Approximate values from a learned model for materials that may not exist (not simulated directly).

ML-DFT-r2SCAN gives amorphous (SiO2)0.809(La2O3)0.156(MgO)0.035 (remark: a learned potential made the glass) an estimated gap with tail states of 4.52 eV.
ML-r2SCAN with HSE06 band edges predicts that Ag vacancy in AgTiVO5 (space group P21/c) (in the growth that favours it most) (remark: further charges may be stable) has a formation energy with Fermi level in mid gap of 0.48 eV.
ML-r2SCAN+rVV10 predicts that AuSnCl6 (space group P-1) has a hole mass of 9.0 m_e.
ML-r2SCAN+rVV10 predicts that trigonal SrMg2As2(0001) on cubic AuZn(110) (remark: this method failed a lab check) has a work of separation of 1.31 J/m².